Predictions of a model fitted to DFT for materials that may not exist (not first-principles results):

crystal, theory, remark, electron barrier [eV]
amorphous Ta0.6Co0.4O2.1 on GaN, ML-r2SCAN with hybrid band edges, a learned potential made the glass; this method failed a lab check, 1.30
a-Ti0.7Zr0.3O2/InP insulator-semiconductor interface, ML-r2SCAN with hybrid band edges, a learned potential made the glass; this method failed a lab check, 1.36
a-ScGaO3/MoTe2 monolayer insulator-semiconductor interface, ML-r2SCAN with hybrid band edges, a learned potential made the glass; this method failed a lab check, 1.18
a-Dy2O3/4H-SiC insulator-semiconductor interface, ML-r2SCAN with hybrid band edges, a learned potential made the glass; this method failed a lab check; 4f levels left out, -0.31